Approximate values from a learned model for known or invented materials.

With ML-r²SCAN, we obtain for Y3MgN3 in P4/mmm an unscreened plasma frequency of 2.93 eV.

Calculations on Cs2Ag2ThSe4 in C2/m with ML-r2SCAN+rVV10 yield a predicted bandgap of 1.53 eV.

With ML-r2SCAN+rVV10 with HSE06 band edges, we obtain for ScAlN$_2$(010) [wurtzite (10-10)] on top of hexagonal CdS(11$\bar{2}$0) a band offset VBM(ScAlN$_2$) − VBM(CdS) of 0.12 eV.

With ML-r2SCAN+rVV10, we obtain for the (111) surface of LaGaBiSb in C2221 a surface energy per unit area of 0.84 J m-2.

Calculations on Fe$_4$Sb$_2$O$_9$ (010) in Pbam with ML-r²SCAN yield a VBM depth below vacuum of 5.72 eV.

Calculations on Im-3m Nb(100) on P-3m1 BaMg2Bi2(10-11), fit 4 with ML-r2SCAN+rVV10 with HSE06 band edges (remark: this method failed a lab check) yield a Schottky barrier height for electrons of 0.15 eV.

Calculations on Sr$_3$N$_2$ in I4 with ML-r2SCAN+rVV10 yield a shear modulus of 24.4 GPa.

Calculations on La$_7$InAl$_7$VO$_{24}$ in P1 with ML-r²SCAN yield a predicted bandgap of 1.10 eV.

With ML-r2SCAN with HSE06's shift, we obtain for amorphous W63Al37 oxide (remark: a learned potential made the glass; this method failed a lab check) a predicted Tauc gap energy E$_T$ of 4.26 eV.

Calculations on glassy 37.6In$_2$O$_3$-40SnO$_2$-12.8Ga$_2$O$_3$-9.6Al$_2$O$_3$ (mol%) with ML-r2SCAN+rVV10 (remark: a learned potential made the glass) yield a formation energy per atom of -1.97 eV/atom.

Calculations on the Mg$_{\mathrm{La}}$ defect in LaCuS$_2$ in P2$_1$/c with ML-r2SCAN+rVV10 with HSE06 band edges (remark: further charges may be stable) yield a charge-state transition level (0/−) referenced to the VBM of 0.09 eV.

Calculations on CsCuScS3 in Cmcm with ML-HSE06 yield a predicted bandgap of 0.00 eV.

Calculations on a neutral Se vacancy in WSe2 in R3m (Se-rich) with ML-r2SCAN+rVV10 yield an E$_{form}$ of 3.17 eV.

With ML-r²SCAN, we obtain for zircon-type LuAsO$_4$ (103) a *OH adsorption energy ΔE from r2SCAN of 1.63 eV.

Calculations on glassy 34.1K$_2$O-28.5La$_2$O$_3$-37.4SnO$_2$ (mol%) with ML-r2SCAN+rVV10 (remark: a learned potential made the glass) yield a density of 5.03 g cm⁻³.

With ML-r²SCAN, we obtain for KZn₃Bi₂I₁₃ in P4/n a high-frequency dielectric constant of 4.89.